Estimated by a model fitted to DFT

Ia-3 Lu2O3(110) on R-3m SrZrN2(10-14) was studied in ML-predicted r2SCAN+rVV10, where its W<sub>sep</sub> equals 1.66 J/m².